According to ML-BEEF-vdW, on RPBE's structures, a (10-10) slab of trigonal TiMoAuC (titanium molybdenum gold carbide) (space group P-3m1, No. 164) has an adsorption energy of CO by BEEF-vdW of -1.61 eV.
According to an ML model of the study of adsorption in HSE06+D4 (starting from r2SCAN+rVV10's structures), the orthorhombic intermetallic La7Zn3Cu6Rh4(011) surface (space group Pmmm, No. 47) has an adsorption energy of C by HSE06+D4 of 2.36 eV.
At the ML-RPBE level, a (11-20) slab of hexagonal MoGe2 (molybdenum germanide) (space group P6_222, No. 180) shows an adsorption energy of C by RPBE of 2.47 eV.
At the ML-RPBE level, the (010) surface of La2Al2Zn7Si3Pt4 (space group Imm2) shows an adsorption energy of H by RPBE of -0.24 eV.
According to an ML model of the study of adsorption in HSE06+D4 (starting from r2SCAN's structures), a (211) slab of tetragonal Ca2Si3 (calcium silicide) (space group P4_2/mnm, No. 136) has an adsorption energy of S by HSE06+D4 of -2.26 eV.
According to ML-RPBE, a (001) slab of tetragonal NaAlSi (sodium aluminum silicide) (space group P4/nmm, No. 129) has an adsorption energy of OH by RPBE of -0.26 eV.
According to ML-RPBE, a (10-11) slab of rhombohedral Ca7Sn5Te28 (calcium tin telluride) (space group R32, No. 155) has an adsorption energy of OH by RPBE of 0.02 eV.
According to an ML model of the study of adsorption in HSE06+D4 (starting from r2SCAN's structures), a (010) slab of orthorhombic Cu2MoO4 (copper molybdenum oxide) (space group Cmc2_1, No. 36) has an adsorption energy of H2O by HSE06+D4 of -0.67 eV.
At the ML-r2SCAN meta-GGA level, the orthorhombic intermetallic NiRu3IrPd2(100) surface (space group Pnma, No. 62) shows an adsorption energy of F by r2SCAN of -0.07 eV.
At the ML-RPBE level, the tetragonal CaSiSn14Pd8(101) surface (space group I4/mcm, No. 140) shows an adsorption energy of CH3 by RPBE of 0.63 eV.
At the ML-RPBE level, the (0001) surface of Hf5NbC6 (space group P-3m1) shows an adsorption energy of H by RPBE of -0.94 eV.
According to ML-r2SCAN meta-GGA, the orthorhombic intermetallic ScHf2Ga3(010) surface (space group Imm2, No. 44) has an adsorption energy of N by r2SCAN of -1.62 eV.
At the ML-RPBE level, the (0001) surface of Hf4Tl2W3C5 (space group P31m) shows an adsorption energy of OH by RPBE of 0.47 eV.
At the ML-r2SCAN meta-GGA level, the cubic V5Te4S4(111) surface (space group Fm-3m, No. 225) shows an adsorption energy of O by r2SCAN of -0.53 eV.
According to an ML model of the study of adsorption in HSE06 (starting from r2SCAN's structures), a (110) slab of orthorhombic IrCuB (iridium copper boride) (space group Fdd2, No. 43) has an adsorption energy of H by HSE06 of -0.65 eV.
At the ML model of the study of adsorption in HSE06 (starting from r2SCAN+rVV10's structures) level, a (10-17) slab of rhombohedral PbBi2Se4 (lead bismuth selenide) (space group R3, No. 146) shows an adsorption energy of CO by HSE06 of -0.10 eV.